crystal; space group; method; result
ScNb; Cmc21; ML-r2SCAN, from the Fermi surface; mean plasma energy ħω_p 3.0 eV
Ni2ZrSi2; I4/mmm; ML-r²SCAN; plasma frequency 5.1 eV
La6Ge2PSe3; C2/m; ML-r2SCAN+rVV10; plasma frequency 2.7 eV
Sr2Y5; C2/c; ML-r²SCAN; plasma frequency 1.3 eV